# Output of a DFT surrogate for possibly hypothetical materials (not simulated directly)

| crystal | space group | system | functional | remark | result |
|---|---|---|---|---|---|
| Ca2ZnO4 | Fd-3m | (310) surface | ML-r2SCAN | - | work function φ 4.41 eV |
| amorphous Se0.39Ge0.24S0.18Ga0.14Si0.05 | - | - | ML-r²SCAN+D3 | a learned potential made the glass | per-atom formation energy -0.36 eV atom⁻¹ |
| Fe(110)/M′-fergusonite-structured YTaO4(−111) | - | - | ML-r²SCAN+rVV10 with HSE06 band edges | - | E_c − E_F at the interface 1.67 eV |
| junction between β-Al0.25In0.5Ga1.25O3 and β-AlGaO3, coherently strained to (−201)-oriented β-Al0.5Ga1.5O3 | - | - | an ML model of a dielectric-dependent hybrid with spin–orbit coupling | this method failed a lab check | conduction band offset ΔE_c (positive if lower in the first layer) 0.97 eV |
| BaReSiO6 | P42nm | - | ML-HSE06 | - | ion-clamped dielectric constant 4.38 |
| V2Zn4Cu3SO15 | P-1 | - | ML-r2SCAN | - | incompressibility 110 GPa |
| Cs3Y2NpS6 | C2/m | - | ML-HSE06 | - | predicted energy band gap 1.79 eV |
| 1L α-In2Se3 (tetrahedral In down)/graphite interface | - | - | ML-r²SCAN+rVV10 | - | unrelaxed work of separation W_sep 0.27 J/m2 |
| Mg2SrS3 | Immm | - | ML-r²SCAN+rVV10 | - | hole mass 0.81 m₀ |
| HgIn2SnSb4 | Pmn21 | - | ML-r²SCAN+rVV10 | - | incompressibility 45.3 GPa |
| Sr(111)/zinc blende-structured BP(110) | - | - | ML-r²SCAN+rVV10 | this method failed a lab check | work of separation 1.87 J/m2 |
| Ce(001) on MgO(001) (rock salt structure) | - | - | ML-r²SCAN+rVV10 with HSE06 band edges | - | E_c − E_F at the interface 2.04 eV |
| ZnTiN2 | P63mc | pair of Ti_Zn and Zn_Ti antisite defects, charge: 0 | ML-r2SCAN | - | formation energy of a close antisite pair 0.73 eV |
| LaAlO3(10-14) (R-3c) covered by MgAl2O4(100) (Fd-3m) | - | - | ML-r²SCAN+rVV10 | this method failed a lab check | work of separation 4.09 J/m2 |
| Ac7Pt5Tl (310) | Cmcm | - | ML-r2SCAN | - | work function φ 2.83 eV |
| K2AgAlSb2 | Ibam | - | ML-r²SCAN+rVV10 | - | hole mass 0.46 m₀ |
| Sn10H10Re2N2O | P-1 | - | ML-HSE06 | - | predicted energy band gap 1.14 eV |
| junction between In0.875Al0.125As0.1875P0.8125 and InP, coherently strained to (001)-oriented InP | - | - | ML-HSE06 with spin–orbit coupling | this method failed a lab check | valence band offset ΔE_v (positive if lower in the second layer) 0.05 eV |
| TiO2(101) (I41/amd)/Cs2HgO2(101) (I4/mmm) heterojunction | - | - | ML-r²SCAN+rVV10 with HSE06 band edges | - | valence band offset ΔE_v (positive if lower in the substrate) -2.84 eV |
| CdBeTe2 | I-42d | - | ML-r2SCAN | - | static dielectric constant κ 10.0 |
| BeGeN2 | Pna21 | Cr on Ge's site | ML-HSE06 | further charges may be stable | E(0/+1) - E_VBM 0.83 eV |
| CaGa9As9 | P2/m | magnesium dopant on a gallium site | ML-HSE06 | further charges may be stable | E(-1/0) - E_VBM 0.03 eV |
| Li2HgSnTe2Se2 | Fmm2 | - | ML-r²SCAN+rVV10 | - | effective mass of electrons 0.177 m₀ |
| Th4NpS10 | I4/m | sulfur vacancy, in the growth that favours it most | ML-r²SCAN with HSE06 band edges | further charges may be stable | ΔH_f (E_F = E_VBM + E_g/2) 0.53 eV |